Values estimated by a neural network for materials that may not exist.

tetragonal Ta8SbSe (P4mm, tetragonal) | ML-r2SCAN | predicted band gap 0.00 eV